Estimates, from a fitted model

Example 2.3. Pm-3m Ca0.98Eu0.02B6 has an ML-estimated highest Γ-point phonon frequency of 1272 cm-1.